Machine-learning estimates, not calculations

- NbIr(101) on an ilmenite-type CaSnO3(10-14) substrate: ML-r2SCAN+rVV10 (remark: this method failed a lab check: work of separation) work of separation 2.07 J/m²
- Fm-3m InTe(111) on Fd-3m ZnAl2O4(111): ML-r2SCAN+rVV10 (remark: this method failed a lab check: work of separation) work of separation 1.7 J/m²
- Nb6C5(021) on a BiOCl(001) substrate: ML-r2SCAN+rVV10 (remark: this method failed a lab check: work of separation) work of separation 0.91 J/m²
- F-43m AlSb(111)B on R-3c CaCO3(0001): ML-r2SCAN+rVV10 work of separation 0.74 J/m²
- Ni(111) on YSi(111) (CrB structure): ML-r2SCAN+rVV10 (remark: this method has passed no lab check, and failed one on pairs that react) work of separation 3.37 J/m²
- TiO2(100) [P42/mnm] on a Xe(100) substrate: ML-r2SCAN+rVV10 work of separation 0.15 J/m²
- PrCd(110) on a LaRu2(110) substrate: ML-r2SCAN+rVV10 work of separation 3.23 J/m²
- R3m NiS(02-21) on Cmce Ga(100): ML-r2SCAN+rVV10 work of separation 1.33 J/m²
- NbTe4(110) on an Ir(110) substrate: ML-r2SCAN+rVV10 work of separation 2.41 J/m²
- Cmcm LaRh(010) on F-43m GaAs(110): ML-r2SCAN+rVV10 (remark: this method failed a lab check: work of separation) work of separation 1.37 J/m²
- V3S(100) on a BaHBr(001) substrate: ML-r2SCAN+rVV10 (remark: this method failed a lab check: work of separation) work of separation 0.94 J/m²
- FePd(101) on an AgAlSe2(101) substrate: ML-r2SCAN+rVV10 (remark: this method failed a lab check: work of separation) work of separation 1.44 J/m²